Machine-learning estimates, not calculations

| Crystal | Method | Remark | Result |
|---|---|---|---|
| Bi(0001) deposited on orthorhombic perovskite-structured LaInO3(100) | ML-estimated r2SCAN+rVV10 | this method failed a lab check: a work of adhesion's change between two substrates | ideal work of separation (W_sep) 0.5 J m-2 |
| Ti3AlC(100)/RuS2(100) interface | ML-estimated r2SCAN+rVV10 | this method failed a lab check: work of separation | separation work 3.34 J m-2 |
| P41212 TeO2(101) on Pmn21 Te2SO7(010) | ML-estimated r2SCAN+rVV10 | - | separation work 0.2 J m-2 |
| LiPd(10-11)/PtS(110) interface | ML-estimated r2SCAN+rVV10 | this method failed a lab check: work of separation | separation work 2.32 J m-2 |
| Hf2Si(001)/Ta2Se3(10-1) interface | ML-estimated r2SCAN+rVV10 | - | separation work 2.2 J m-2 |
| Nb5Si3(101)/SrAg5(11-21) interface | ML-estimated r2SCAN+rVV10 | - | separation work 2.69 J m-2 |
| Zr9S2(001)/ZrC(100) interface | ML-estimated r2SCAN+rVV10 | - | separation work 2.7 J m-2 |
| TiB2(10-12)/SrGa4(112) interface | ML-estimated r2SCAN+rVV10 | - | separation work 2.58 J m-2 |
| AlF3(01-12)/ZnO2H2(001) interface | ML-estimated r2SCAN+rVV10 | - | separation work 1.89 J m-2 |
| LaRu2(110)/Na3OCl(110) interface | ML-estimated r2SCAN+rVV10 | this method failed a lab check: work of separation | separation work 1.14 J m-2 |
| Fd-3m SrPd2(100) on I-42d AgGaSe2(101) | ML-estimated r2SCAN+rVV10 | this method failed a lab check: work of separation | separation work 1.93 J m-2 |
| Pm-3m ScRh3(100) on Cmcm Pd3Te2(010) | ML-estimated r2SCAN+rVV10 | - | separation work 3.32 J m-2 |